Surrogate-model predictions for real and hypothetical materials (not calculations)

[ML-r2SCAN+U] CaSn4O6 (Cmcm), (130) surface, from the bulk band edges: ionisation energy = 4.63 eV
[ML-r2SCAN] CaPtN2 (I-42d), (101) surface, from the bulk band edges: ionisation energy = 3.18 eV
[ML-HSE06] TiNaK3O4 (P2_1/c, No. 14), (12-1) facet, from the bulk band edges: ionisation energy = 4.84 eV
[ML-HSE06] CsPdPS4 (I4/mcm), (111) surface, from the bulk band edges: ionisation energy = 5.81 eV